At the ML-r2SCAN+rVV10 level, TlLi2CsSiO4 [#46] shows an effective mass (holes) of 2.58 m_e.
According to ML-r2SCAN+rVV10, Ca4Be3SeO4F12 [#1] has an effective mass (holes) of 18.3 m_e.
According to ML-r²SCAN, Na4AlRh3O8 [R-3m] has an effective mass (holes) of 4.4 m_e.
At the ML-r²SCAN level, TiEuLiO4 [#129] shows an effective mass (holes) of 5.5 m_e.
According to ML-r²SCAN, CuTi2SrBa2O8 [#129] has an effective mass (holes) of 0.85 m_e.
According to ML-r2SCAN+rVV10, BiNbTe2F4 [#9] has an effective mass (holes) of 0.65 m_e.
According to ML-r2SCAN+rVV10, Np2ThK2S6 [#12] has an effective mass (holes) of 4.9 m_e.
According to ML-r²SCAN, SnCaN2 [#62] has an effective mass (holes) of 1.10 m_e.